Properties predicted by machine learning for real and hypothetical materials (not calculations)

We ran ML-r²SCAN on NiPd4Sb (#12) and found that its energy of formation is -0.23 eV/atom.

We ran ML-r²SCAN+rVV10 with HSE06 band edges on rock-salt InTe(110) on top of cubic LiCl(100) (remark: this method failed a lab check) and found that its electron barrier is 4.26 eV.

We ran ML-HSE06 + SOC on the In0.4375Ga0.5625P0.1875Sb0.8125/AlxGa1−xSb (x = 0.0625) heterojunction, strained to GaSb (110) (remark: this method failed a lab check) and found that its electron barrier from the first layer into the second is 0.25 eV.

When Lu3Be on amorphous SiO2 is calculated with ML-r²SCAN (remark: a learned potential made the glass), the unrelaxed work of separation is 3.59 J/m².

We ran an ML model of the study of adsorption in HSE06 (starting from r²SCAN's structures) on the LaNiZr2N4 (112) surface (#64) and found that its adsorption energy of O by HSE06 is -0.42 eV.

When Fe61Si16Nb23 glass is calculated with ML-r²SCAN (remark: a learned potential made the glass), the density is 7.48 g/cm³.

When Au2SiAs (#166) is calculated with ML-r²SCAN, the predicted band gap is 0.00 eV.

We ran ML-r²SCAN on AlPd4Pt2 (#12) and found that its bulk modulus is 201 GPa.

When Ge34Sb21Te45 glass is calculated with ML-r²SCAN+rVV10 (remark: a learned potential made the glass), the density is 5.67 g/cm³.

When η′-Cu6Sn5(001) on a cubic SiGe(110) substrate is calculated with ML-r²SCAN+rVV10 (remark: this method failed a lab check), the work of separation is 1.78 J/m².

When CuP2Se (Pban) is calculated with ML-r²SCAN+rVV10, the energy of formation is -0.12 eV/atom.

We ran ML-r²SCAN+rVV10 on amorphous P59Ga22In19 oxide (remark: a learned potential made the glass) and found that its density is 3.56 g/cm³.

We ran ML-r²SCAN on the Ac3Cu4Si4 (015) surface (#71) and found that its surface energy is 1.08 J/m2.

When MgHf2O5 (#5) (temperature: 300) is calculated with ML-r²SCAN, the mean lattice thermal conductivity with one isotope of each element at 300 K by the Boltzmann equation in r2SCAN is 8.6 W/(m K).

When MgZn3F8 (#8) is calculated with ML-r²SCAN, the predicted band gap is 4.64 eV.

When the In0.25Ga0.75As0.5Sb0.5/AlSb heterojunction, strained to InAs0.8125Sb0.1875 (001) is calculated with ML-HSE06 + SOC (remark: this method failed a lab check), the hole barrier from the first layer into the second is 0.34 eV.

When the CaWO4(112)/Ta(110) interface is calculated with ML-r²SCAN+rVV10 with HSE06 band edges, the electron barrier is 1.12 eV.

When the AlAs1−xPx (x = 0.125)/InAs heterojunction, strained to GaAs (001) is calculated with ML-HSE06 + SOC (remark: this method failed a lab check), the hole barrier from the first layer into the second is -0.93 eV.

When Li2HgI4 (#121) is calculated with ML-HSE, the predicted band gap is 3.07 eV.

We ran ML-r²SCAN on the Na5NdTl5Ag2 (10-12) surface (#164) and found that its surface energy is 0.43 J/m2.

When Cu and Ag on each other's sites in Cu2Ag (#129) (charge: 0) is calculated with ML-r²SCAN, the energy to exchange two nearby atoms is 0.11 eV.

When F on O's site in Cd2ZnO3 (Imm2) is calculated with ML-HSE (remark: further charges may be stable), the transition level above valence band (+1/0) is 1.23 eV.

We ran ML-r²SCAN+rVV10 on AlGaSe2I2 (#14) and found that its shear modulus is 7.8 GPa.

We ran ML-GGA-PBEsol on La2In3AlN6 (P1) and found that its static permittivity is 20.7.

We ran ML-DD-RSH-CAM on Cu_{Ga} in CuGaS2 (#122) (remark: further charges may be stable) and found that its transition level above valence band (0/-1) is 0.90 eV.

We ran ML-r²SCAN+rVV10 on a dilute Mg solute in Ba (#166) and found that its heat of solution from its element is 0.37 eV.

We ran ML-r²SCAN on Na3SiN2 (#206) and found that its energy of formation is -0.48 eV/atom.

We ran ML-r²SCAN+rVV10 with HSE06 band edges on S on Au's site in AuInZrS3 (R3) (in the growth that favours it most) (remark: further charges may be stable) and found that its formation energy with Fermi level in mid gap is 1.18 eV.

When Sr vacancy migration in double perovskite Sr2MgTeO6 (#87) (ion charge: 3, path: the easiest) is calculated with ML-r²SCAN+U on a learned potential's paths, the migration barrier is 3.05 eV.

We ran ML-r²SCAN on C6H9N5Pd (#10) and found that its mean lattice thermal conductivity with one isotope of each element at 300 K by the Boltzmann equation in r2SCAN is 1.78 W/(m K).

We ran ML-r²SCAN+rVV10 with HSE06 band edges on Sn_{In} in In7AlP8 (#216) (remark: further charges may be stable) and found that its transition level above valence band (+1/0) is 1.69 eV.

When Ba3CoSb2O9 (#194) is calculated with ML-r²SCAN+U, the energy of formation is -2.37 eV/atom.